Machine-learning estimates, not calculations

estimated HSE06 run on monoclinic HfO2 [P21/c], complex of the Lu_Hf substitutional defect and the O interstitial at nearest-neighbour separation finished: binding energy (Fermi level at the conduction band's bottom) = -0.13 eV
ML-estimated HSE06 run on 4H-SiC, Sn at a site normally held by C and the Be_Si substitutional defect on neighbouring sites finished: complex binding energy with E_F at the conduction band's bottom = 0.93 eV